Estimates for ideal, clean interfaces

compound	method	remark	work of interfacial separation [J m-2]
Fm-3m Au(111)/P-3m1 Ag<sub>2</sub>F(10-10)	ML-estimated r²SCAN+rVV10	-	1.4
P6<sub>3</sub>/mmc PtSb(10-10)/P6<sub>3</sub>/mmc LaSeF(10-14)	ML-estimated r²SCAN+rVV10	this method failed a lab check: work of separation	0.6
Pm-3m LaZn(110)/P6<sub>3</sub>/mmc Dy(0001)	ML-estimated r²SCAN+rVV10	-	2
P6<sub>3</sub>/mmc Ta<sub>2</sub>GaC(0001)/Pm-3m Ti<sub>3</sub>AlC(111)	ML-estimated r²SCAN+rVV10	-	6.3